Machine-learning estimates, not calculations

{"formula": "2H-MoS2", "case": "Te–Se complex (Te_S–Se_S)", "xc": "ML-DFT-HSE06", "binding energy (positive = bound) for neutral defects [eV]": -0.11}
{"formula": "rutile GeO2", "sg": "P42/mnm", "case": "H–Fe complex (H_i–Fe_i)", "xc": "ML-estimated DFT-HSE06", "remark": "shallow levels aren't counted", "trap depth E_c − E_t (4+/3+) [eV]": 3.46}
{"formula": "3C-SiC", "case": "Fe–Cu complex (Fe_i–Cu_i)", "xc": "surrogate DFT-HSE06", "binding energy (positive = bound) for Cu_i⁺ + Fe_i²⁺ -> (Cu_i-Fe_i)³⁺ [eV]": -0.39}
{"formula": "wurtzite GaN", "sg": "P63mc", "case": "Cl on N's site next to La on Ga's site", "xc": "surrogate DFT-HSE06", "binding energy (positive = bound) for E_F = E_v + E_g/2 [eV]": 0.24}